| Formula | Space group | Case | Functional | Formation energy [eV] |
|---|---|---|---|---|
| Cu2FeGaS4 | P2221 | neutral Fe vacancy, Fe-rich | ML-r2SCAN+rVV10 | 2.63 |